A fitted model's guesses for real and hypothetical materials (not first-principles results)

amorphous Ge60Ga6Se23Te11; ML-r2SCAN+D3 (remark: a learned potential made the glass); predicted Eg excluding tail states 1.24 eV
a-Ge0.22Si0.1As0.08Se0.6; ML-r2SCAN+D3 (remark: a learned potential made the glass); predicted Eg excluding tail states 1.76 eV
a-Ge0.15Si0.11As0.16S0.58; ML-r2SCAN+D3 (remark: a learned potential made the glass); predicted Eg excluding tail states 2.24 eV
a-As0.41Te0.59; ML-r2SCAN+D3 (remark: a learned potential made the glass); predicted Eg excluding tail states 0.98 eV
a-Ge0.18Si0.09Sb0.2Te0.53; ML-r2SCAN+D3 (remark: a learned potential made the glass); predicted Eg excluding tail states 1.04 eV
a-As0.06Sb0.03Se0.91; ML-r2SCAN+D3 (remark: a learned potential made the glass); predicted Eg excluding tail states 1.55 eV
amorphous Sb62Sr26Ta12 oxynitride with 20% N; ML-r²SCAN (remark: a learned potential made the glass); predicted band gap (tail states included) 2.46 eV
a-Si0.1As0.3Sb0.15S0.45; ML-HSE (remark: a learned potential made the glass); predicted Eg excluding tail states 2.24 eV
amorphous As18Ge14Te53Se15; ML-HSE (remark: a learned potential made the glass); predicted Eg excluding tail states 1.47 eV
amorphous Ge42Ga7Te42Se9; ML-HSE (remark: a learned potential made the glass); predicted Eg excluding tail states 1.36 eV
a-Si0.81Al0.19O1.905; ML-HSE (remark: a learned potential made the glass); predicted band gap (tail states included) 6.12 eV
amorphous Ge16Sb17Si10Se28Te29; ML-HSE (remark: a learned potential made the glass); predicted Eg excluding tail states 1.68 eV
a-Si0.8Sr0.2O1.8; ML-r²SCAN (remark: a learned potential made the glass); predicted band gap (tail states included) 4.35 eV
amorphous Y60Ti25La15 oxynitride with 11% N; ML-HSE (remark: a learned potential made the glass); predicted band gap (tail states included) 3.94 eV
a-Ga0.19Si0.07Te0.11Se0.63; ML-HSE (remark: a learned potential made the glass); predicted Eg excluding tail states 1.92 eV
a-Ge0.2Si0.21Te0.28S0.31; ML-HSE (remark: a learned potential made the glass); predicted Eg excluding tail states 2.04 eV
a-As0.17Sb0.12Se0.71; ML-r2SCAN+D3 (remark: a learned potential made the glass); predicted Eg excluding tail states 1.36 eV
a-GeTiYOxNy (Ge:Ti:Y = 55:34:11, O:N = 65:35); ML-r²SCAN (remark: a learned potential made the glass); predicted band gap (tail states included) 2.31 eV
amorphous Mg57Al35Ti4Y4 oxide; ML-r²SCAN (remark: a learned potential made the glass); predicted band gap (tail states included) 3.57 eV
amorphous Si91La9 oxide; ML-HSE (remark: a learned potential made the glass); predicted band gap (tail states included) 6.06 eV
amorphous Se82Ta10Y8 oxide; ML-r²SCAN (remark: a learned potential made the glass); predicted band gap (tail states included) 3.12 eV
a-Ge0.23Si0.16Te0.16S0.45; ML-HSE (remark: a learned potential made the glass); predicted Eg excluding tail states 2.22 eV
a-Ge0.13Si0.22As0.08Se0.57; ML-HSE (remark: a learned potential made the glass); predicted Eg excluding tail states 2.44 eV
amorphous Sb18Ga10Se72; ML-HSE (remark: a learned potential made the glass); predicted Eg excluding tail states 1.54 eV